Predictions of a model fitted to DFT for known or invented materials (not simulated directly):

ML-r²SCAN predicts that MgZnBa2Sb2F14 (P-1, #2) has a volume per atom of 15 Å^3/atom.
ML-r²SCAN gives AlPt2O6 (Pnnm, #58) a volume per atom of 10 Å^3/atom.
ML-r²SCAN gives Cs4KSnAsP2 (Cmcm) a volume per atom of 38 Å^3/atom.
ML-r²SCAN+rVV10 gives VBi2KO6 (Cc, #9) a volume per atom of 16 Å^3/atom.
ML-r²SCAN gives Nb3Te3O (P63/m, #176) a volume per atom of 23 Å^3/atom.
ML-rev-vdW-DF2 predicts that BaCsI3 (Pnma, #62) has a volume per atom of 52 Å^3/atom.
ML-r²SCAN predicts that Pd4Ga3Zr5Y3La3 (Amm2, #38) has a volume per atom of 23 Å^3/atom.
ML-r²SCAN gives Pd4Sr2Si3Sb (P-4m2, #115) a volume per atom of 20 Å^3/atom.